Surrogate-model predictions

| crystal | symmetry | case | theory | remark | trap level Et − Ev (0/-) [eV] |
|---|---|---|---|---|---|
| ordered Hf₀.₅Zr₀.₅O₂ | Pc, no. 7 | Ca_Hf–W_Zr, an ordered alloy | ML-estimated hybrid DFT (HSE06) | shallow levels aren't counted | 3.48 |